Estimated by a model fitted to DFT

Q: What does estimated r2SCAN+rVV10 give for CsICl2(10-11) covered by PtO2(010)?
A: The work of separation is 1 J/m².

Q: What does estimated r2SCAN+rVV10 give for Cmcm BaPd(010) on Pm-3m SrTl(110)?
A: The work of separation is 0.7 J/m².

Task: estimate the estimated r2SCAN+rVV10 result for InP(100) covered by CuAu3(110) (remark: this method failed a lab check: work of separation).
Answer: work of separation 2.3 J/m²

Q: What does estimated r2SCAN+rVV10 give for P-3m1 MgBr2(0001) on Pnma MoO3(100)?
A: The work of separation is 0.2 J/m².

Task: estimate the estimated r2SCAN+rVV10 result for V3Sn(100) covered by YSb(100).
Answer: work of separation 1.6 J/m²

Q: What does estimated r2SCAN+rVV10 give for C2/m Nb2Se(001) on Fm-3m K2PtCl6(100) (remark: this method failed a lab check: work of separation)?
A: The work of separation is 0.5 J/m².

Task: estimate the estimated r2SCAN+rVV10 result for I4/mmm VNi3(112) on Fm-3m Ag(111).
Answer: work of separation 3 J/m²

Q: What does estimated r2SCAN+rVV10 give for Sr4P2O(110) covered by IrGe(101) (remark: this method failed a lab check: work of separation)?
A: The work of separation is 1.2 J/m².

Task: estimate the estimated r2SCAN+rVV10 result for NiO(100) covered by CaNb2O4(010).
Answer: work of separation 0.8 J/m²

Task: estimate the estimated r2SCAN+rVV10 result for Te2O5(10-1) covered by ZnPdF6(0001).
Answer: work of separation 0.7 J/m²

Q: What does estimated r2SCAN+rVV10 give for P63/mmc Hf(0001) on Pmn21 TaIrTe4(001)?
A: The work of separation is 1.7 J/m².

Q: What does estimated r2SCAN+rVV10 give for CrO2(100) covered by Zr(0001)?
A: The work of separation is 5.3 J/m².

Task: estimate the estimated r2SCAN+rVV10 result for KErS2(10-14) covered by Li(100) (remark: this method failed a lab check: work of separation).
Answer: work of separation 0.9 J/m²

Q: What does estimated r2SCAN+rVV10 give for MgF2(101) covered by CaGa4O7(100)?
A: The work of separation is 1.4 J/m².

Task: estimate the estimated r2SCAN+rVV10 result for ZrTe(10-10) covered by Li(110).
Answer: work of separation 1.4 J/m²

Task: estimate the estimated r2SCAN+rVV10 result for Cmcm DyCl3(001) on R-3 Ba2BiSbO6(01-12).
Answer: work of separation 0.3 J/m²

Q: What does estimated r2SCAN+rVV10 give for ZnF2(110) covered by NbRu(101) (remark: this method failed a lab check: work of separation)?
A: The work of separation is 1.5 J/m².

Task: estimate the estimated r2SCAN+rVV10 result for AlInN2(100) [wurtzite (11-20)] covered by LaOF(100).
Answer: work of separation 1.5 J/m²

Q: What does estimated r2SCAN+rVV10 give for PbTe(100) covered by TiAlN2(001) [rock salt (100)] (remark: this method failed a lab check: work of separation)?
A: The work of separation is 1 J/m².

Task: estimate the estimated r2SCAN+rVV10 result for P-6m2 TaN(10-10) on P6/mmm YCo5(0001).
Answer: work of separation 3.1 J/m²

Q: What does estimated r2SCAN+rVV10 give for NbAs2(001) covered by Mg(0001)?
A: The work of separation is 1.9 J/m².

Q: What does estimated r2SCAN+rVV10 give for a film of CuPd(110) on KBr(110) (remark: this method failed a lab check: a work of adhesion's change between two substrates)?
A: The work of separation is 0.6 J/m².

Task: estimate the estimated r2SCAN+rVV10 result for P63/mmc Pt2Si3(0001) on R-3m CaCN2(01-12) (remark: this method failed a lab check: work of separation).
Answer: work of separation 0.8 J/m²

Task: estimate the estimated r2SCAN+rVV10 result for RuB2(001) covered by PdGe(011).
Answer: work of separation 2.7 J/m²

Task: estimate the estimated r2SCAN+rVV10 result for P63/mmc ScTe(10-13) on P-3m1 PdTe2(0001).
Answer: work of separation 1.7 J/m²

Q: What does estimated r2SCAN+rVV10 give for a film of Rh(001) on NaCl(110) (remark: this method failed a lab check: a work of adhesion's change between two substrates)?
A: The work of separation is 0.8 J/m².

Q: What does estimated r2SCAN+rVV10 give for rhombohedral Ga2O3(01-12) covered by Nb3Si(100) (remark: this method failed a lab check: work of separation)?
A: The work of separation is 2.8 J/m².

Task: estimate the estimated r2SCAN+rVV10 result for Zn2PN3(100) covered by ScAl3N4(010) [wurtzite (11-20)].
Answer: work of separation 3.7 J/m²

Task: estimate the estimated r2SCAN+rVV10 result for CaSe(100) covered by OsP2(101).
Answer: work of separation 0.8 J/m²

Task: estimate the estimated r2SCAN+rVV10 result for BaF2(110) covered by NdPdBi(110).
Answer: work of separation 0.7 J/m²

Q: What does estimated r2SCAN+rVV10 give for TaB2(10-11) covered by CrO2(110)?
A: The work of separation is 1.9 J/m².

Q: What does estimated r2SCAN+rVV10 give for ThP(100) covered by TiTc(100)?
A: The work of separation is 3.3 J/m².